Properties predicted by machine learning for materials that may not exist (not calculations).

[ML-r²SCAN] LaCoSn5 (P4/mmm, #123): max. plasma freq. = 4.0 eV
[ML-r²SCAN] Y8GeTe4S3 (R-3m, #166): max. plasma freq. = 3.6 eV
[ML-r²SCAN] ScZr12Cs3 (P4/mmm, #123): max. plasma freq. = 2.8 eV
[ML-r²SCAN] ScMg2Al (Ama2): max. plasma freq. = 4.3 eV
[ML-r²SCAN] CoPdSn2 (Pmc21, #26): max. plasma freq. = 3.4 eV
[ML-r²SCAN] MnB4 (P4/mbm, #127): max. plasma freq. = 2.5 eV
[ML-r²SCAN] Sc2AgAl9 (P4/mmm, #123): max. plasma freq. = 5.1 eV
[ML-r2SCAN+rVV10] BiSc3Te2 (R-3m, #166): max. plasma freq. = 3.1 eV